Estimates, from a fitted model

For each compound: ML-estimated electronic permittivity; ML-estimated point of fusion [kelvins]
EuMgO3, 4.70 2000
YBrO, 3.88 1700
K3BSbAs, 5.01 850
LiNbGeS5, 7.1 1100
Cu2ZnSnS0.55Se3.45, 8.7 1100
DyTaS4, 8.3 1700
Al2Mg3O6, 2.85 2100
PbZr0.04Ti0.96O3, 5.8 1400
NaSmSeS, 5.1 1700
Cs2Nd2TiS6, 5.4 1500
CoBi4Se7, 16.3 970
Cu2Mo3O8, 11.3 1400
Sn5O2(AsO4)2, 4.55 1100
Eu0.8Pb0.2S, 6.9 2000
CsC3, 2.73 1000
BaSn0.5Hf0.5O3, 4.14 2600
Sr2Dy2Zr2O9, 4.00 2600
Li4MgP2, 6.0 1300
CuF, 3.43 870
PbCl3, 4.47 530
M-EuTaO4, 4.40 2200
NaAlZn5Se3S4, 5.1 1400
Ba5Be2F14, 2.25 1200
AsCl5, 3.38 250
MnSiF6, 1.92 800
Cs3NaMo1.3S0.7O8, 2.76 1000
Pb0.96Sn0.04Se, 23.8 1300
Ag2HgGeSe4, 9.1 990
Al0.5In0.5N, 5.1 2100
Ti4NiCu3SiO14, 5.2 1700